Estimates for ideal, clean interfaces

With ML-r²SCAN+rVV10, we obtain for Pn-3m Cu2O(110) on R-3m Sr2NBr(10-14) a work of separation W_sep of 1.61 J/m².

With ML-r²SCAN+rVV10, we obtain for an AlB2-type YSi2(10-10)/NaMgAs(001) junction (remark: this method failed a lab check: work of separation) a work of separation W_sep of 0.46 J/m².

Calculations on a CuInSe2(110)/TiS3(001) junction with ML-r²SCAN+rVV10 yield a work of separation W_sep of 0.23 J/m².

Calculations on an IrSi(011)/FePt(100) junction with ML-r²SCAN+rVV10 yield a work of separation W_sep of 3.5 J/m².

With ML-r²SCAN+rVV10, we obtain for a TiSi2(001) [Cmcm]/CdF2(111) junction (remark: this method failed a lab check: work of separation) a work of separation W_sep of 1.04 J/m².

Calculations on P63/mmc CuS(0001) on I4/mmm Mn3Ga(001) with ML-r²SCAN+rVV10 yield a work of separation W_sep of 3.24 J/m².

Calculations on the Cu3Au(111)–MoO3(100) interface with ML-r²SCAN+rVV10 (remark: this method failed a lab check: a work of adhesion's change between two substrates) yield a work of separation W_sep of 0.83 J/m².

Calculations on a Ni3B(010)/SnSb2Te4(0001) junction with ML-r²SCAN+rVV10 (remark: this method failed a lab check: work of separation) yield a work of separation W_sep of 2.09 J/m².

With ML-r²SCAN+rVV10, we obtain for an Ir3Si(001)/Pb(111) junction a work of separation W_sep of 3.02 J/m².

Calculations on Imma NiFe2O4(100) [spinel (110)] on F-43m BeS(110) with ML-r²SCAN+rVV10 yield a work of separation W_sep of 1.54 J/m².

Calculations on a ScNi2(111)/FeNi(001) junction with ML-r²SCAN+rVV10 yield a work of separation W_sep of 4.43 J/m².

With ML-r²SCAN+rVV10, we obtain for the TiAl(101)–Ta2C(01−11) interface (remark: this method has passed no lab check, and failed one on pairs that react) a work of separation W_sep of 3.86 J/m².

With ML-r²SCAN+rVV10, we obtain for the Ce(111)–Si-ended Ti3SiC2(0001) interface (remark: this method has passed no lab check, and failed one on pairs that react) a work of separation W_sep of 3.34 J/m².

With ML-r²SCAN+rVV10, we obtain for a PrMg2(111)/AlGaN2(010) [wurtzite (10-10)] junction (remark: this method failed a lab check: work of separation) a work of separation W_sep of 2.64 J/m².

With ML-r²SCAN+rVV10, we obtain for a Na(111)/NiSi3P4(102) junction (remark: this method failed a lab check: work of separation) a work of separation W_sep of 1.31 J/m².

Calculations on an YbIn(100)/Zr3Si(110) junction with ML-r²SCAN+rVV10 yield a work of separation W_sep of 3.04 J/m².

Calculations on a Gd2BiO2(103)/LiBr(110) junction with ML-r²SCAN+rVV10 (remark: this method failed a lab check: work of separation) yield a work of separation W_sep of 0.57 J/m².

Calculations on a TaB2(10-12)/Bi2Te3(0001) junction with ML-r²SCAN+rVV10 (remark: this method failed a lab check: work of separation) yield a work of separation W_sep of 1.59 J/m².

With ML-r²SCAN+rVV10, we obtain for a Pd5B2(100)/Ta5Si3(110) junction a work of separation W_sep of 4.21 J/m².

With ML-r²SCAN+rVV10, we obtain for a Ni3Ge(110)/Li2S(111) junction (remark: this method failed a lab check: work of separation) a work of separation W_sep of 1.78 J/m².

With ML-r²SCAN+rVV10, we obtain for Cmcm LaRh(010) on Fd-3m ZnCr2O4(110) (remark: this method failed a lab check: work of separation) a work of separation W_sep of 2.11 J/m².

With ML-r²SCAN+rVV10, we obtain for a Mo2N(100)/cubic C(111) junction (remark: this method failed a lab check: work of separation) a work of separation W_sep of 5.15 J/m².

With ML-r²SCAN+rVV10, we obtain for a Ru(10-10)/cubic CdS(110) junction (remark: this method failed a lab check: work of separation) a work of separation W_sep of 2.06 J/m².

Calculations on a Fe(110)/Os(0001) junction with ML-r²SCAN+rVV10 yield a work of separation W_sep of 5.81 J/m².